Estimates, from a fitted model

For each compound: ML-estimated band gap [electron-volts]; ML-estimated total thermal conductivity [W m⁻¹ K⁻¹]
CaGdO3 = 4.52 3.68
Sr2Li6Hf3Mn2N10 = 1.49 3.18
Br9K3Sb2 = 2.48 0.407
Ca0.47Hg0.53ClO (Pnma) = 3.18 0.94
CsMg1.2W0.8O6 (Fd-3m) = 3.61 1.82
In0.27Ga0.73As0.3P0.7 = 1.95 8.6
LaH0.2OF0.8 = 5.47 3.92
K2RuSi3O9 = 2.68 2.68
Eu0.99Hg0.01S = 1.72 3.22
Ag3SBr0.57I0.43 = 1.03 0.245
NiN1.5Br0.5O6 = 3.48 2.26
Ba2Mn0.92Ni0.08Ag1.86Se2O2 = 1.17 1.14
RbCd0.98Tm0.02Cl3 = 5.15 0.86
InH7Se2C3 = 3.13 1.54
K2Ca6S7 = 3.90 5.8
KTe3TmZn = 1.74 0.98
V2PtSe7 = 0.50 2.63
Li0.8Cd0.2In0.22Ge1.78N3 = 3.18 10.4
I12Na4PbSe3 = 1.46 0.301
S3TiY = 0.62 1.15
Na3WBrO4 = 4.80 1.53
BaS4Sc2 = 2.37 2.03
Rb2S11Ta4 = 1.28 1.42
FeNaO6P2 = 3.16 3.06